# Predictions of a model fitted to DFT for possibly hypothetical materials (not calculations)

- Ba₂MnO₃ (#15): ML-r²SCAN bulk modulus B0 78 GPa
- V5Sn (Cmmm): ML-r²SCAN bulk modulus B0 140 GPa
- Fe₉GaGe₂ (#47): ML-r²SCAN bulk modulus B0 161 GPa
- P₄Re₇Sc₃ (#12): ML-r²SCAN bulk modulus B0 237 GPa
- AgAlBa₄ (#123): ML-r²SCAN+rVV10 bulk modulus B0 15.6 GPa
- CoOsPt (#38): ML-r²SCAN bulk modulus B0 279 GPa
- CuGaPt₄ (#65): ML-r²SCAN bulk modulus B0 230 GPa
- CaIr₈Si₈Sr₃ (#107): ML-r²SCAN bulk modulus B0 120 GPa
- GaNi₁₀Si₂Sn (#123): ML-r²SCAN bulk modulus B0 210 GPa
- BaY2GeN4 (Cmc21): ML-r²SCAN bulk modulus B0 121 GPa
- AgBaO₃Y (#161): ML-r²SCAN bulk modulus B0 90 GPa
- S₃Se₄Ta₁₇ (#6): ML-r²SCAN+D4 bulk modulus B0 96 GPa
- Al₈C₄₈Li₁₉ (#122): ML-r²SCAN+rVV10 bulk modulus B0 120 GPa
- AsGa₂V (#62): ML-r²SCAN bulk modulus B0 90 GPa
- Li6Zn6P5SbO24 (P1): ML-r²SCAN bulk modulus B0 71 GPa
- CaSc2Te3 (Pm): ML-GGA-PBEsol bulk modulus B0 55 GPa